Within ML-HSE06 + spin-orbit coupling, Sn/Si0.875Sn0.125 on GaAs0.375P0.625(110) (remark: this method failed a lab check) is found to have an electron barrier from the first layer into the second of 0.03 eV.
In0.1875Al0.125Ga0.6875N/Al0.1875Ga0.8125N on In0.1875Ga0.8125N(0001) was studied in ML-HSE06 + spin-orbit coupling (remark: this method failed a lab check), where its electron barrier from the first layer into the second equals 0.47 eV.